For InAgGeS4: ML-estimated band gap energy ≈ 2.59 eV
La4Zr3O12 -> ML-estimated band gap: 5.09 electron-volts